Estimated by a model fitted to DFT

Calculations on one Ge atom in place of a host C atom directly beside Na substituting for Si in 4H-SiC (space group P63mc) with estimated HSE06 yield a binding energy (positive if they attract) (Ge_C(0) + Na_Si(-2) → Ge_C–Na_Si(-2)) of 0.62 eV. Calculations on the first-neighbour pair formed by As at a site normally held by N and Re on the Al sublattice in wurtzite AlN with estimated HSE06 yield an energy released by the reaction As_N(0) + Re_Al(0) → As_N–Re_Al(0) of 0.84 eV. With ML-HSE06, we obtain for one Te atom in place of a host Ge atom in the first coordination shell of one Ti atom in place of a host Ge atom in germanium a binding energy, neutral complex from neutral partners of 0.27 eV. Calculations on interstitial Cl next to interstitial H in θ-Al2O3 with estimated HSE06 yield a binding energy (positive if they attract) (Fermi level at the conduction band's bottom) of 0.02 eV.